Predictions of a model fitted to DFT (not simulated directly):

Formula	Space group	System	Theory	Remark	Result
I-42d copper gallium sulfide (101)/R-3c alumina(0001) heterojunction	-	-	ML-r2SCAN+rVV10 with HSE06 band edges	-	valence-band edge of CuGaS₂ above that of Al₂O₃ 2.34 eV
NpPu4O10	I4/m	at 300 K	ML-r2SCAN+U	-	lattice contribution to thermal conductivity in the isotopically pure limit 7.7 W/(m K)
germanium selenide monolayer/palladium(100)	-	-	ML-r2SCAN+rVV10 with HSE06 band edges	this method failed a lab check	n-SBH 0.84 eV
In0.5Ga0.5As/GaAs0.8125P0.1875 on In0.625Ga0.375As(001)	-	-	ML-HSE06+SOC	this method failed a lab check	valence-band edge of In₀.₅Ga₀.₅As above that of GaAs₀.₈₁₂₅P₀.₁₈₇₅ -0.15 eV
P12H30N4O4	P-1	-	ML-r2SCAN+rVV10	-	electron effective mass 2.13 mₑ
hexagonal Ra₃CdSb₂O₉	P6₃/mmc, hexagonal	O vacancy (VO)	ML-r2SCAN with HSE06 band edges	further charges may be stable	(0/1-) charge transition level above the VBM 3.58 eV
Lu₃Si₅/gallium nitride (0001) interface	-	-	ML-r2SCAN meta-GGA	-	specific interface energy γi -0.12 J/m^2
amorphous cobalt-iron-molybdenum-boron (38 at.% Co, 26 at.% Fe, 11 at.% Mo and 25 at.% B)	-	-	ML-r2SCAN meta-GGA	a learned potential made the glass	ΔEf 0.02 eV atom⁻¹